Machine-learning estimates, not calculations

## P4/nmm CaHI(001) on R-3 CaSnO3(10-14)
ML-predicted r²SCAN+rVV10 results
ideal work of separation: 0.28 J/m^2

## Ti5Si3(10-11) (P6_3/mcm)/Ti3Se4(11-20) (P6_3/m) stack
ML-predicted r²SCAN+rVV10 results
ideal work of separation: 2.05 J/m^2

## Ti3InN(100) (Pm-3m)/V3B4(110) (Immm) stack
ML-predicted r²SCAN+rVV10 results
ideal work of separation: 4.76 J/m^2

## La(111) on CaZrO3(001) (orthorhombic perovskite structure)
ML-predicted r²SCAN+rVV10 results
remark: this method failed a lab check: a work of adhesion's change between two substrates
ideal work of separation: 1.39 J/m^2